Rough figures, taken from calculations and perturbed at random

Q: What does approximate HSE06 give for the 1NN complex of substitutional Y on the Zr site with the Mg_Hf substitutional defect in HfZrO4 in Pc (an ordered alloy) (remark: the host may rearrange around Mg_Hf–Y_Zr(0); the host may rearrange around Mg_Hf(+1); a lower state of Mg_Hf(+1) may be missing)?
A: The binding energy of the complex formed via Mg_Hf(+1) + Y_Zr(-1) → Mg_Hf–Y_Zr(0) is 0.63 eV.

Task: estimate the approximate HSE06 result for a vacancy on the Si site beside Au replacing a Si atom in silicon.
Answer: binding energy (positive if they attract) (between neutral defects) 3.06 eV

Q: What does approximate r2SCAN give for interstitial O atoms in fcc Ag?
A: The migration barrier (in all three dimensions) is 1.06 eV.

Q: What does approximate r2SCAN give for Ta migration by the interstitial mechanism in GeO2 in P42/mnm (rutile, charge +5) (remark: r2SCAN's barrier changed by -0.85 eV from the smaller supercell to the larger, so it may not be converged in the cell's size; In r2SCAN a form with the displaced host atom further from the guest, or the host further rearranged, lies up to 0.8 eV below the lowest compact form)?
A: The migration barrier (in all three dimensions) is 2.28 eV.